Estimates from a network trained on simulations for materials that may not exist (not first-principles results).

- NaLaGe$_{2}$O$_{6}$ (R3, No. 146): ML-r²SCAN effective mass of holes 3.9 m_e
- AcInSiB$_{3}$N$_{6}$ (P2/c, No. 13): ML-r²SCAN effective mass of holes 3.7 m_e
- K$_{2}$AgLuF$_{6}$ (I4/m, No. 87): ML-r²SCAN effective mass of holes 4.2 m_e
- ordered AlAs$_{0.5}$P$_{0.5}$ (I$\bar{4}$2d, No. 122): ML-r²SCAN effective mass of holes 0.58 m_e